Rough figures, taken from calculations and perturbed at random.

Approximate DFT (r2SCAN) | Bi_As at the In0.25Ga0.75As/GaAs(001) interface (impurity sheet density 1.56×10¹⁴ cm⁻²) | segregation energy (from the interior of In0.25Ga0.75As) | about 0.1 eV
Applied to B in place of Ga or In at the interface of In0.25Ga0.75N on GaN(0001) (2.85×10¹⁴ per cm²), approximate hybrid DFT (HSE06) gives the segregation energy (from the interior of GaN) as -0.60 eV.
For a substitutional Se impurity (Ge or Si site) at the Ge-on-Si(001) interface (impurity sheet density 1.69×10¹⁴ cm⁻²), the segregation energy (from the interior of Ge) at the approximate DFT (r2SCAN) level of theory is about -0.17 eV.
For the segregation energy (from the interior of In0.25Ga0.75N) for magnesium substituted for gallium or indium at the interface between In0.25Ga0.75N and the GaN(0001) substrate (impurity sheet density 2.85×10¹⁴ cm⁻²), the approximate hybrid DFT (HSE06) value is about -0.03 eV.
Using approximate DFT (r2SCAN), we find that the segregation energy (from the interior of Si0.5Ge0.5) for substitutional Zn on Ge or Si sites at the Si0.5Ge0.5/Si(111) interface (impurity sheet density 0.65×10¹⁴ cm⁻²) (remark: the alloy is an ordered stand-in) is 0.13 eV.
We consider B_Ga at the InAs/GaSb(001) interface (impurity sheet density 1.33×10¹⁴ cm⁻²), for which the approximate DFT (r2SCAN) segregation energy (from the interior of GaSb) is about 0.01 eV.
Entry for substitutional Bi on Ge or Si sites at the Si0.5Ge0.5/Si(111) interface (impurity sheet density 1.95×10¹⁴ cm⁻²) (remark: the alloy is an ordered stand-in): approximate hybrid DFT (HSE06) segregation energy (from the interior of Si0.5Ge0.5) = about -0.1 eV.
At the approximate DFT (r2SCAN) level, the segregation energy (from the interior of Si0.75Ge0.25) for interstitial sodium at the interface of silicon grown on (001)-oriented Si0.75Ge0.25 (impurity sheet density 0.83×10¹⁴ cm⁻²) (remark: the alloy is an ordered stand-in) is 0.0 eV.
